Rough figures, taken from calculations and perturbed at random.

In the approximate r2SCAN description of rhenium in palladium at 450 K, the free energy of grain boundary segregation is about -0.39 eV.
In the case of palladium in tantalum at 600 K, the free energy of grain boundary segregation from approximate r2SCAN is -0.7 eV.
If approximate r2SCAN is used for Rh solute in hcp Co at 600 K, the resulting free energy of grain boundary segregation is about -0.24 eV.
The value we adopt for the approximate r2SCAN free energy of grain boundary segregation of carbon in nickel at 650 K is about -0.7 eV.
Within the approximate r2SCAN approximation, the free energy of grain boundary segregation for tellurium in copper at 800 K takes the value about -0.84 eV.
The free energy of grain boundary segregation obtained with approximate r2SCAN for aluminum in gold at 700 K is about -0.52 eV.
